Q: What does ML-DFT-r2SCAN give for the (111) face of Ta3MoNi8Ga4 (space group No. 221)?
A: The work function Φ is 4.79 eV.

Q: What does ML-DFT-PBEsol give for the (001) surface of Y4Sc6Ga2As5 (space group C2/m)?
A: The work function Φ is 2.96 eV.